Estimated by a model fitted to DFT

Calculations on TiAl (101) on top of VN (001) with surrogate r²SCAN+rVV10 (remark: this method has passed no lab check, and failed one on pairs that react) yield an interfacial work of separation of 2.48 J m-2. Calculations on cubic GeTe (100) on a BeTe (100) substrate with surrogate r²SCAN+rVV10 yield an interfacial work of separation of 0.45 J m-2. Calculations on V3B2 (110) on a V (110) substrate with surrogate r²SCAN+rVV10 yield an interfacial work of separation of 7.49 J m-2. Calculations on Pd2B (101) on a Ta (100) substrate with surrogate r²SCAN+rVV10 yield an interfacial work of separation of 4.69 J m-2.